Values estimated by a neural network for known or invented materials

(HfO2)0.604(Y2O3)0.112(SiO2)0.213(B2O3)0.071 glass; ML-r2SCAN+rVV10 (remark: a learned potential made the glass); density (d): 6.68 g cm⁻³